Surrogate-model predictions

* Mo(110)/ZrSi<sub>2</sub>(001) interface: ML-predicted r²SCAN+rVV10 (remark: this method has passed no lab check, and failed one on pairs that react) ideal work of separation 4 J m⁻²